Learned estimates of DFT results for known or invented materials:

According to ML-r²SCAN+U+rVV10, a (40-1)-oriented surface of monoclinic Y4PtO8 (space group #12) has an ionization potential (IP) of 5.13 eV.